Rough figures, taken from calculations and perturbed at random

Formula  Symmetry  System  Method  Remark  Result
polar orthorhombic HfO2  -  nearest-neighbor pair of an oxygen vacancy and a vacancy on the oxygen site  approximate HSE06  -  binding energy with the Fermi level at mid-gap -0.27 eV
β-Ga2O3  -  N on the O site next to a V_Ga vacancy  approximate HSE06  N_O–v_Ga(+1) can rearrange into a lower defect; N_O–v_Ga can rearrange into a lower defect  ε(+3/+1) − E_V 2.45 eV
α-GaN  -  complex of lithium substituting for gallium and zinc at a gallium site  approximate HSE06  -  complex binding energy, Li_Ga(-1) + Zn_Ga(-1) → Li_Ga–Zn_Ga(-2) 0.13 eV
3C-SiC  F-43m  nearest-neighbor pair of interstitial hydrogen and a missing carbon atom  approximate HSE06  the atom fills the vacancy  association energy for v_C(+2) + H_i(+1) → v_C–H_i(+3) 0.94 eV
α-Al2O3  R-3c  complex of La at an Al site and substitutional Ti on the Al sublattice  approximate HSE06  -  E(+2/+1) − E_VBM 0.59 eV
low quartz (SiO2)  -  C in place of one Si atom paired with substitutional Mg on the Si sublattice  approximate HSE06  the host may rearrange around C_Si–Mg_Si(+1); C_Si–Mg_Si can rearrange into a lower defect; the host may rearrange around Mg_Si(+1); a lower state of Mg_Si(+1) may be missing  binding energy for C_Si(0) + Mg_Si(+1) → C_Si–Mg_Si(+1) 1.63 eV
ZrO2  P21/c  Pt migration by the interstitial mechanism, monoclinic, charge 0  approximate HSE06  The lowest form's or the saddle's largest moves, in the smaller cell and then in HSE06, add up to over 0.8 Å, so HSE06's value is less sure  hopping barrier for long-range diffusion (within the (1 0 0) plane) 2.67 eV
Si  Fd-3m  In migration by the interstitial mechanism, diamond-cubic, charge +1  approximate r2SCAN  -  rate-limiting migration barrier (in all three dimensions) 1.28 eV
wurtzite AlN  P63mc  Sc on Al's site next to interstitial H  approximate HSE06  -  defect-pair binding energy for Sc_Al(0) + H_i(+1) → Sc_Al–H_i(+1) 0.27 eV